Estimated by a model fitted to DFT

rutile titanium(IV) oxide, complex of silver incorporated on the titanium sublattice and boron incorporated on the titanium sublattice | ML-HSE06 | binding energy E_b (Ag_Ti^1- + B_Ti^1- → (Ag_Ti-B_Ti)^2-, energy cost of separating the pair) 0.61 eV
4H-carborundum (P6_3mc, no. 186), complex of silver incorporated on the carbon sublattice and a cobalt interstitial | ML-predicted HSE06 | binding energy E_b (E_F at midgap, energy cost of separating the pair) 1.85 eV
β-trisilicon tetranitride (P6_3/m, no. 176), complex of aluminum incorporated on the silicon sublattice and aluminum incorporated on the silicon sublattice | ML-predicted HSE06 | binding energy E_b (Al_Si^1- + Al_Si^0 → (Al_Si-Al_Si)^1-, energy cost of separating the pair) 0.24 eV
alpha-quartz silicon(IV) oxide, complex of iron incorporated on the silicon sublattice and lithium incorporated on the silicon sublattice | ML-estimated HSE06 | binding energy E_b (Fe_Si^0 + Li_Si^1- → (Fe_Si-Li_Si)^1-, energy cost of separating the pair) 1.87 eV
m-hafnium(IV) oxide, complex of fluorine incorporated on the oxygen sublattice and lanthanum incorporated on the hafnium sublattice | ML-estimated HSE06 | binding energy E_b (F_O^1+ + La_Hf^0 → (F_O-La_Hf)^1+, energy cost of separating the pair) 0.33 eV
bixbyite diindium trioxide (Ia-3, no. 206), tin interstitial migration, neutral charge state | ML-predicted r²SCAN | migration barrier 1.24 eV
Si2N2O (Cmc21), Cl on N's site next to a vacancy of N | estimated HSE06 | binding energy E_b (Cl_N^0 + V_N^1- → (Cl_N-V_N)^1-, energy cost of separating the pair) 1.33 eV
zinc-blende InP (F-43m), Ba on In's site next to Ge on In's site | surrogate HSE06 | binding energy E_b (Ba_In^1- + Ge_In^1+ → (Ba_In-Ge_In)^0, energy cost of separating the pair) 0.56 eV
monoclinic zirconium(IV) oxide (P2_1/c, no. 14), complex of yttrium incorporated on the zirconium sublattice and a nitrogen interstitial | estimated HSE06 (remark: shallow levels aren't counted) | (0/1+) charge transition level above the VBM 2.19 eV
wurtzite GaN (P63mc), Re on Ga's site next to interstitial Mn | ML-HSE06 (remark: shallow levels aren't counted) | (4+/5+) charge transition level above the VBM 0.21 eV
zircon-type ZrSiO4, complex of titanium incorporated on the zirconium sublattice and yttrium incorporated on the zirconium sublattice | surrogate HSE06 | binding energy E_b (Ti_Zr^0 + Y_Zr^1- → (Ti_Zr-Y_Zr)^1-, energy cost of separating the pair) 0.11 eV
alpha-aluminum(III) oxide, complex of fluorine incorporated on the oxygen sublattice and tantalum incorporated on the aluminum sublattice | estimated HSE06 | binding energy E_b (F_O^1+ + Ta_Al^2- → (F_O-Ta_Al)^1-, energy cost of separating the pair) 2.04 eV
diamond cubic Si (Fd-3m), Sc on Si's site next to interstitial Si | surrogate HSE06 (remark: shallow levels aren't counted) | (1+/2+) charge transition level above the VBM 0.07 eV
zinc monoxide (ZnO), complex of niobium incorporated on the zinc sublattice and selenium incorporated on the oxygen sublattice | estimated HSE06 | binding energy E_b (Nb_Zn^1+ + Se_O^0 → (Nb_Zn-Se_O)^1+, energy cost of separating the pair) 0.13 eV
garnet Y3Al5O12 (Ia-3d, no. 230), tungsten interstitial migration, 6+ charge state | ML-HSE06 | migration barrier 1.96 eV
wurtzite AlN (P63mc), P on Al's site next to interstitial C | ML-predicted HSE06 | binding energy E_b (P_Al^2+ + C_i^1- → (P_Al-C_i)^1+, energy cost of separating the pair) 2.58 eV
bixbyite scandium sesquioxide (Ia-3, no. 206), manganese interstitial migration, 1+ charge state | ML-predicted r²SCAN | migration barrier 1.09 eV
WSe2 (P63/mmc), Cd migration by the interstitial mechanism, bulk 2H, charge +2 | ML-HSE06 | migration barrier 0.87 eV
zinc monoselenide (ZnSe), complex of rhenium incorporated on the zinc sublattice and rhenium incorporated on the zinc sublattice | ML-estimated HSE06 | binding energy E_b (neutral defects, energy cost of separating the pair) 0.69 eV
ordered Hf0.5Zr0.5O2 (Pc, no. 7), complex of a chromium interstitial and a hydrogen interstitial, an ordered alloy | surrogate HSE06 | binding energy E_b (E_F at the CBM, energy cost of separating the pair) 0.22 eV
carbon (C) (Fd-3m, no. 227), complex of magnesium on a lattice site and an iron interstitial | estimated HSE06 | binding energy E_b (Mg_C^0 + Fe_i^1+ → (Mg_C-Fe_i)^1+, energy cost of separating the pair) 3.9 eV
monoclinic gallium sesquioxide, complex of calcium incorporated on the gallium sublattice and magnesium incorporated on the gallium sublattice | ML-predicted HSE06 | binding energy E_b (Ca_Ga^1+ + Mg_Ga^0 → (Ca_Ga-Mg_Ga)^1+, energy cost of separating the pair) 0.72 eV
zircon-type hafnium(IV) silicate, complex of phosphorus incorporated on the hafnium sublattice and scandium incorporated on the silicon sublattice | surrogate HSE06 | binding energy E_b (P_Hf^1+ + Sc_Si^0 → (P_Hf-Sc_Si)^1+, energy cost of separating the pair) 1.07 eV
calcium difluoride (CaF2) (Fm-3m, no. 225), complex of gallium incorporated on the fluorine sublattice and a fluorine interstitial | surrogate HSE06 (remark: shallow levels aren't counted) | (4+/5+) charge transition level above the VBM 0.01 eV
zinc-blende CdTe (F-43m), interstitial Mn next to interstitial Ni | ML-estimated HSE06 | binding energy E_b (neutral defects, energy cost of separating the pair) 0.25 eV
germanium (Ge), tantalum interstitial migration, 1+ charge state | ML-estimated r²SCAN | migration barrier 1.57 eV
hexagonal boron nitride, complex of cadmium incorporated on the boron sublattice and indium incorporated on the boron sublattice | ML-HSE06 (remark: shallow levels aren't counted) | (1-/0) charge transition level above the VBM 2.17 eV
zinc-blende Si0.5Ge0.5, complex of a fluorine interstitial and a sodium interstitial, an ordered alloy | estimated HSE06 (remark: shallow levels aren't counted) | (0/2+) charge transition level below the CBM 1.03 eV
rhombohedral lanthanum aluminium oxide (R-3c, no. 167), complex of indium incorporated on the aluminum sublattice and a fluorine interstitial | ML-predicted HSE06 (remark: shallow levels aren't counted) | (1-/0) charge transition level above the VBM 0.93 eV
rhombohedral yttrium oxide fluoride (R-3m, no. 166), tungsten interstitial migration, 2+ charge state | estimated r²SCAN | migration barrier 1.63 eV
ordered zinc-blende In0.5Ga0.5As (P-4m2, no. 115), tungsten interstitial migration, 1+ charge state | ML-estimated r²SCAN | migration barrier 0.73 eV
wurtzite beryllium monoxide, complex of sulfur incorporated on the oxygen sublattice and a lithium interstitial | ML-estimated HSE06 | binding energy E_b (S_O^1+ + Li_i^1+ → (S_O-Li_i)^2+, energy cost of separating the pair) -0.55 eV